ML estimates for real and hypothetical materials (not first-principles results).

Crystal, Space group, Case, Functional, Remark, Result
Ba2ZrSe2S2, Pbam, -, ML-r2SCAN meta-GGA, without LO-TO splitting, maximum zone-center phonon frequency (no LO-TO splitting) 361 cm-1
Ag3TaS4, P-43m, F substitutional on S, ML-r²SCAN+rVV10 with HSE06 band edges, further charges may be stable, (-/0) charge transition level above the VBM 1.88 eV
"film of crystalline MoPd on Al2O3, with 2 interfacial O atoms per nm²", -, -, ML-r2SCAN meta-GGA, a learned potential made the glass; this method failed a lab check, effective work function 4.76 eV
Lu2Hf6N4O, P6_3mc, -, ML-r2SCAN meta-GGA, -, intrinsic resistivity at 300 K 59 uOhm cm
InBi on AlN(10-10), -, -, ML-r²SCAN with HSE06 band edges, this method failed a lab check, φBn 2.71 eV
MoTe2 monolayer on a NiAl(110) electrode, -, -, ML-r²SCAN+rVV10 with HSE06 band edges, this method failed a lab check, φBn 0.54 eV
Y3ScTi4, P4/mmm, "Ti interstitial migration, path: the easiest", ML-r²SCAN on a learned potential's paths, -, barrier height for migration 0.49 eV
Li2MnW2O8, P-1, -, ML-r²SCAN+rVV10, -, estimated energy gap 2.05 eV
sulfur in tantalum at 650 K, -, -, ML-r2SCAN meta-GGA, -, Gibbs free energy of grain boundary segregation -2.33 eV
Bi2Te3 monolayer on a Pd(111) electrode, -, -, ML-r²SCAN+rVV10, -, work of separation without relaxation 1.86 J/m²
Zr(0001) on SiC(110) (zinc blende structure), -, -, ML-r²SCAN+rVV10 with HSE06 band edges, -, φBn 0.59 eV
Sr5La5Ag4Rh2, Cmmm, -, ML-rev-vdW-DF2, -, heat of formation -0.25 eV atom⁻¹
Cu3GeSe4, Pmn2_1, -, ML-r2SCAN meta-GGA, -, compression modulus 71 GPa
"melt-quenched amorphous Ge-Te-Se-In (25 at.% Te, 18 at.% Se and 6 at.% In, balance Ge)", -, -, ML-r2SCAN meta-GGA, a learned potential made the glass, static dielectric constant 27.4
interface between Bi(0001) and GaN(11−20), -, -, ML-r²SCAN+rVV10 with HSE06 band edges, -, φBn 1.34 eV
calcium zirconium sulfide, Pnma, La substitutional on Ca, ML-HSE06 hybrid DFT, further charges may be stable, (0/+) charge transition level above the VBM 2.06 eV